At the ML-r²SCAN+rVV10 level, a dilute solid solution of scandium in Sb in R-3m shows an enthalpy of solution from the pure element of -0.68 eV.

At the ML-DFT-r2SCAN level, a dilute solid solution of copper in Y in P6_3/mmc shows an enthalpy of solution from the pure element of 0.48 eV.

At the ML-DFT-r2SCAN level, a dilute solid solution of gallium in Cr in Im-3m shows an enthalpy of solution from the pure element of -0.15 eV.

According to ML-DFT-r2SCAN, a dilute solid solution of gallium in Ir in Pm-3n has an enthalpy of solution from the pure element of -0.45 eV.

At the ML-DFT-r2SCAN level, a dilute solid solution of chromium in Zr in P6/mmm shows an enthalpy of solution from the pure element of 0.77 eV.

According to ML-DFT-r2SCAN, a dilute solid solution of indium in Fe in Fm-3m has an enthalpy of solution from the pure element of 1.12 eV.

According to ML-r²SCAN+rVV10, a dilute solid solution of copper in P in R-3m has an enthalpy of solution from the pure element of 0.88 eV.

According to ML-DFT-r2SCAN, a dilute Pd solute in Cu in Fm-3m has an enthalpy of solution from the pure element of -0.33 eV.

According to ML-DFT-r2SCAN, a dilute solid solution of tin in bcc W has an enthalpy of solution from the pure element of 1.84 eV.

At the ML-DFT-r2SCAN level, a dilute Ag solute in Ru in P63/mmc shows an enthalpy of solution from the pure element of 2.03 eV.